ML-HSE06 hybrid DFT gives TeCuVS4 in Imma an estimated band gap of 0.00 eV. ML-r2SCAN meta-GGA predicts that Sr5N2S2 in C2/m (at 300 K) has an isotopically pure lattice thermal conductivity of 2.30 W/(m K). ML-r²SCAN+rVV10 predicts that amorphous Hf52Ta30Al18 oxide (remark: a learned potential made the glass) has a density of 8.11 g/cm³. ML-r2SCAN meta-GGA gives Ge3Se4 in P-1 a static dielectric constant of 17.3. ML-r2SCAN meta-GGA gives GaHoSr3Ba3B6O18 in P-1 an electron effective mass of 0.56 electron masses. an ML model of a learned potential predicts that a-Si0.85La0.08Ti0.07O1.96 has a density of 2.51 g/cm³. ML-r²SCAN+rVV10 predicts that Cr8Ge7MoTe20 in Cm has an estimated band gap of 0.00 eV. ML-HSE06 hybrid DFT gives WMoNa2O7 in Cm an estimated band gap of 5.12 eV. ML-r²SCAN+rVV10 predicts that IrScS3 in P2/c (remark: without LO-TO splitting) has a highest zone-center phonon of 409 cm⁻¹. ML-r2SCAN meta-GGA gives FeAlCr6 in R-3 a plasma frequency of 1.67 eV. ML-r²SCAN+rVV10 gives I41md NbAs(103) on P63mc CdSe(10-10), fit 2 (remark: this method failed a lab check) a work of separation of 0.64 J/m². ML-r²SCAN with HSE06 band edges predicts that Cl on Se's site in Th2Se5 in Pbcn (in the growth that favours it most) (remark: further charges may be stable) has a formation energy with Fermi level in mid gap of 0.95 eV. ML-r²SCAN with HSE06's shift gives a-LaScOxNy (La:Sc = 95:5, O:N = 75:25) (remark: a learned potential made the glass; this method failed a lab check) an estimated Tauc gap of 2.94 eV. ML-r²SCAN+rVV10 with HSE06 band edges predicts that O substituting for As in Ga2YAs3 in Cc (in the growth that favours it most) (remark: further charges may be stable) has a formation energy with Fermi level in mid gap of 1.88 eV. ML-r²SCAN with HSE06 band edges gives vanadium substituting for Sb in AgGeSbO5 in C2/c (remark: further charges may be stable) a transition level above valence band (0/-1) of 1.62 eV. ML-r²SCAN with HSE06 band edges gives Cd substituting for Ga in gallium arsenide in P63mc (in the growth that favours it most) (remark: further charges may be stable) a formation energy with Fermi level in mid gap of 0.22 eV. ML-HSE06 hybrid DFT predicts that copper sulfate in C2/c has an electronic permittivity of 2.90. an ML model of a dielectric-dependent hybrid+SOC predicts that CaSnO3/Ca0.5Pb0.5SnO3 on SrTiO3(001) (remark: this method failed a lab check) has an electron barrier from the first layer into the second of -0.05 eV. ML-r²SCAN+rVV10 gives the (001) surface of Sc5Pt6B6 in I4/mmm a surface energy of 2.03 J/m². ML-r²SCAN with HSE06 band edges gives a Ga-on-S antisite in GaSc3S6 in Cmc21 (in the growth that favours it most) (remark: further charges may be stable) a formation energy with Fermi level in mid gap of 2.91 eV. ML-r²SCAN+U gives Al2As3O12 in Fdd2 (remark: without LO-TO splitting) a highest zone-center phonon of 1099 cm⁻¹. ML-HSE06 hybrid DFT predicts that MnCaAsF in P4/nmm has an estimated band gap of 1.70 eV. ML-r2SCAN meta-GGA gives RbV2F12H in I4/mcm an electron effective mass of 21.6 electron masses. ML-HSE06 hybrid DFT predicts that Ca3YP3 in P63/mmc has an electronic permittivity of 7.40.